Learned estimates of DFT results for real and hypothetical materials:

crystal; symmetry; method; conduction-band effective mass [m0]
LuSb3Se6; P21/c; ML-r2SCAN+rVV10; 0.45